Neural-network predictions for possibly hypothetical materials (not calculations).

When the In$_5$SnSr$_2$ (01$\bar{1}$2) surface in R3m, no. 160 is calculated with ML-DFT-r2SCAN, the WF is 3.49 eV.

We ran ML-DFT-PBEsol on the Al$_2$Pd (100) surface in Fm$\bar{3}$m, no. 225 and found that its WF is 4.23 eV.

When the In$_2$RbSb$_2$ (10$\bar{1}$1) surface in R$\bar{3}$m, no. 166 is calculated with ML-r²SCAN+rVV10, the WF is 3.53 eV.

When the (113) surface of MnFeN2 in P-4m2 is calculated with ML-DFT-r2SCAN, the WF is 4.48 eV.

When the CoFeZnSb$_2$ (001) surface in I$\bar{4}$2m, no. 121 is calculated with ML-DFT-r2SCAN, the WF is 4.37 eV.

When the (131) surface of Mn2PdGa2B2 in Cmmm is calculated with ML-DFT-r2SCAN, the WF is 4.64 eV.

When the Pd$_5$RhMg$_6$ (021) surface in Cmmm, no. 65 is calculated with ML-DFT-r2SCAN, the WF is 3.77 eV.

When the Sn$_4$Ag$_3$PdLa$_2$ (110) surface in P$\bar{4}$m2, no. 115 is calculated with ML-DFT-r2SCAN, the WF is 3.85 eV.

When the Ni$_{18}$Fe$_{12}$Al$_5$As$_5$ (102) surface in P4/mmm, no. 123 is calculated with ML-DFT-r2SCAN, the WF is 4.59 eV.

When the AgPd (010) surface in P2$_1$/m, no. 11 is calculated with ML-DFT-r2SCAN, the WF is 4.78 eV.

When the BeLa$_2$C$_2$ (110) surface in I4/mmm, no. 139 is calculated with ML-r²SCAN+rVV10, the WF is 2.71 eV.

When the GaBe$_2$Au (114) surface in I4/mmm, no. 139 is calculated with ML-DFT-r2SCAN, the WF is 4.59 eV.

When the Sn$_3$PdBa$_3$ (130) surface in Imm2, no. 44 is calculated with ML-DFT-r2SCAN, the WF is 2.88 eV.

We ran ML-r²SCAN+rVV10 on the (11-21) surface of ScAl2W9C8 in P-3m1 and found that its WF is 4.41 eV.

When the V$_4$SbSe$_8$ (221) surface in F$\bar{4}$3m, no. 216 is calculated with ML-DFT-r2SCAN, the WF is 5.01 eV.

When the InSc$_2$Ge$_2$ (310) surface in I23, no. 197 is calculated with ML-DFT-r2SCAN, the WF is 3.99 eV.